Machine-learning estimates for real and hypothetical materials (not simulated directly).

1. NO2ScSi [P6_3cm, no. 185]: ML-hybrid DFT (HSE06) electronic permittivity 4.0
2. Gd2O9W2 [P-1, no. 2]: ML-hybrid DFT (HSE06) electronic permittivity 4.4
3. C5H3N3O5 [Pna2_1, no. 33]: ML-DFT (r2SCAN) electronic permittivity 3.0
4. Ni2FeNbO6 [R3]: ML-hybrid DFT (HSE06) electronic permittivity 5.3
5. Al8Cu14Ga7Te31Y [Cc, no. 9]: ML-DFT (r2SCAN) electronic permittivity by r2SCAN 10
6. Al4Ge2MgN8Zn [Pm, no. 6]: ML-r2SCANh electronic permittivity 4.4
7. Sr6Mg3MnN7 [Pnma]: ML-DFT (r2SCAN) electronic permittivity by r2SCAN 6.4
8. Lu2O7Ti2 [Fd-3m, no. 227]: ML-DFT (r2SCAN) electronic permittivity by r2SCAN 5.5
9. Cd3F28MgSbV3 [P-1, no. 2]: ML-DFT (r2SCAN) electronic permittivity 2.4
10. Cd3HgTe4 [I-42m, no. 121]: ML-DFT (r2SCAN) electronic permittivity by r2SCAN 9
11. FeLa2O7Ta [Imma, no. 74]: ML-hybrid DFT (HSE06) electronic permittivity 4.7
12. CoNbS4 [I4_1/a, no. 88]: ML-hybrid DFT (HSE06) electronic permittivity 15
13. Ag5Cl6Li [P3m1, no. 156]: ML-DFT (r2SCAN) electronic permittivity by r2SCAN 3.6
14. As2Ga2InP [Imma, no. 74]: ML-DFT (r2SCAN) electronic permittivity by r2SCAN 11
15. O8SnTi2Zr [R-3m, no. 166]: ML-DFT (r2SCAN) electronic permittivity 5.3
16. GdCuCr4S8 [I-42m]: ML-r2SCANh electronic permittivity 9
17. Ba4O10Zr3 [I4/mmm, no. 139]: ML-DFT (r2SCAN) electronic permittivity by r2SCAN 4.3
18. LiHoSi2C3 [P63/mmc]: ML-DFT (r2SCAN) electronic permittivity by r2SCAN 9
19. BaCa2Pb4S7 [C2/m, no. 12]: ML-DFT (r2SCAN) electronic permittivity by r2SCAN 7.5
20. BMg2NbO6 [Pnma, no. 62]: ML-DFT (r2SCAN) electronic permittivity by r2SCAN 3.6
21. AlAs2Ga3Sb2 [P-31m, no. 162]: ML-hybrid DFT (HSE06) electronic permittivity 12
22. F2Li [Pbca, no. 61]: ML-hybrid DFT (HSE06) electronic permittivity 2.3
23. Cs4Mg2SeTe7W2 [C2, no. 5]: ML-DFT (r2SCAN) electronic permittivity by r2SCAN 5.3
24. CsNa(NH2)2 [P6222]: ML-DFT (r2SCAN) electronic permittivity 2.8
25. CdInSbTe [R3m, no. 160]: ML-hybrid DFT (HSE06) electronic permittivity 10
26. O16Pt7Zr [Fmmm, no. 69]: ML-DFT (r2SCAN) electronic permittivity by r2SCAN 9
27. Cs12V4Te12SO3 [P-1]: ML-hybrid DFT (HSE06) electronic permittivity 4.3
28. La2MgIrO6 [R-3]: ML-hybrid DFT (HSE06) electronic permittivity 5.3
29. K2Al3Sb4Mo4Se16 [Pnma]: ML-DFT (r2SCAN) electronic permittivity 9
30. CaO4Sc2 [Pnma, no. 62]: ML-DFT (r2SCAN) electronic permittivity 4.2
31. MnO3Ti [R-3, no. 148]: ML-hybrid DFT (HSE06) electronic permittivity 5.0
32. Ba2TaMn4CuO9 [P21/c]: ML-DFT (r2SCAN) electronic permittivity by r2SCAN 4.9